Estimated by a model fitted to DFT

- CrN (100) on top of BaCu<sub>2</sub>S<sub>2</sub> (001): ML-estimated r2SCAN+rVV10 ideal work of separation (W<sub>sep</sub>) 1.32 J/m^2
- FePt (100) on top of ZrW<sub>2</sub> (100): ML-estimated r2SCAN+rVV10 ideal work of separation (W<sub>sep</sub>) 5.08 J/m^2
- Hf (0001) on Ti-terminated 211 MAX-structured Ti<sub>2</sub>AlN (0001): ML-estimated r2SCAN+rVV10 (remark: this method has passed no lab check, and failed one on pairs that react) separation work 4.43 J/m^2
- YbPd (111) on top of HfS<sub>2</sub> (0001): ML-estimated r2SCAN+rVV10 (remark: this method failed a lab check: work of separation) ideal work of separation (W<sub>sep</sub>) 1.34 J/m^2